Approximate values: calculated results with some random noise added.

In approximate r²SCAN, the lowest energy found at a separation of 4.14 Å relative to the nearest-neighbor pair (charge state -2) associated with F on O's site next to a vacancy of Al in rhombohedral LaAlO3 (R-3c) is 0.98 eV.
Estimated electron Schottky barrier for Si(110) with a GdSi2 overlayer, with Sb segregation (remark: this method failed its lab check; 4f levels left out) (approximate r2SCAN with HSE06 band edges): 0.52 eV.
As for Fe substituting for Al or Ga at the AlN/GaN(0001) interface (2.85×10¹⁴ per cm²), the ΔE_seg (GaN bulk → interface) with approximate HSE comes out at about 0.0 eV.
We report the approximate r²SCAN migration barrier height along [0 0 1] for W migration by the interstitial mechanism in GeO2 (P42/mnm, rutile, charge +3, unpaired electrons: 1) as about 2.16 eV.
Approximate HSE E_bind for (Be_Si–Be_Si)^{0} formed from Be_Si^{0} + Be_Si^{0} (isolated defects minus complex) for a pair made of a Be-on-Si substitution and a Be-on-Si substitution (Be_Si–Be_Si) in 4H-SiC (remark: Be_Si–Be_Si(0) may not be converged; Be_Si–Be_Si can rearrange into a lower defect): 0.70 eV.
For a pair made of a S-on-O substitution and an Y-on-Hf substitution (S_O–Y_Hf) in monoclinic HfO2 (P2_1/c, No. 14) (remark: a level of S_O–Y_Hf may be missing), the approximate PBE0 E_bind for (S_O–Y_Hf)^{-} formed from S_O^{0} + Y_Hf^{-} (isolated defects minus complex) is about 0.1 eV.
